Machine-learning estimates for materials that may not exist (not calculations).

compound & symmetry & system & method & remark & result \\
\hline
MgTe & P6$_{3}$/mmc & substitutional Cr on the Mg site & ML-HSE06 hybrid DFT & further charges may be stable & charge-state transition level (0/1−) referenced to the VBM 1.09 eV \\
La3PdAu2 & Cmmm & - & ML-r2SCAN meta-GGA & - & ħω_p 4.58 eV \\
hexagonal Zr(10$\bar{1}$0) covered by rhombohedral KNdTe$_{2}$(10$\bar{1}$4) & - & - & ML-r²SCAN+rVV10 & this method failed a lab check & ideal work of separation 1.53 J/m² \\
Tb2PtO & P4/nmm, No. 129 & - & ML-r2SCAN meta-GGA & - & formation energy from the elements -2.27 eV atom⁻¹ \\
SrMgBaCl6 & C2/m & neutral Sr vacancy, Sr-rich & ML-r²SCAN+U & - & ΔE$_{f}$ 10.66 eV \\
AlSr(0001) [P6$_{3}$/mmc] covered by cubic SrMnO$_{3}$(100) & - & - & ML-r²SCAN+rVV10 & this method failed a lab check & ideal work of separation 4.18 J/m² \\
WSe$_{2}$ monolayer with a Ga$_{0.7}$Ba$_{0.3}$O$_{1.35}$ overlayer & - & - & ML-r²SCAN with hybrid band edges & a learned potential made the glass; this method failed a lab check & conduction-band offset ΔE$_{c}$ (barrier for electrons) 1.18 eV \\
TiHf$_{2}$N$_{4}$ & P4$_{1}$22 & (100) surface plane, from the bulk band edges & ML-r2SCAN meta-GGA & - & ionization potential (IP) 4.48 eV \\
scheelite-structured LiYF$_{4}$(101) covered by CuAu(101) & - & - & ML-r²SCAN+rVV10 & this method failed a lab check & ideal work of separation 0.42 J/m² \\
amorphous B42Si37Al21 oxide & - & - & ML-r²SCAN+rVV10 & a learned potential made the glass & density ρ 2.14 g/cm³ \\
Pnnm CuSe2(101) on P63/mmc Re(0001) & - & - & ML-r²SCAN+rVV10 & this method failed a lab check & ideal work of separation 2.98 J/m² \\
Dy$_{2}$H$_{2}$Br$_{3}$Cl & P3m1 & - & ML-r²SCAN+rVV10 & - & effective hole mass 1.55 m₀ \\
amorphous Si$_{0.87}$B$_{0.13}$O$_{0.928}$N$_{0.672}$ & - & - & ML-r²SCAN with HSE06's shift & a learned potential made the glass; this method failed a lab check & estimated optical band gap E$_{g}$ from the Tauc plot 5.21 eV \\
body-centered tetragonal In & - & single arsenic impurity atom & ML-r2SCAN meta-GGA & - & heat of solution with respect to the pure elemental solute 0.44 eV \\
CrB-structured VB(101) covered by Al$_{3}$Sc(111) & - & - & ML-r²SCAN+rVV10 & this method failed a lab check & ideal work of separation 3.39 J/m² \\
Pd$_{3}$SrP & Cm & - & ML-r2SCAN meta-GGA & - & estimated bandgap energy 0.00 eV \\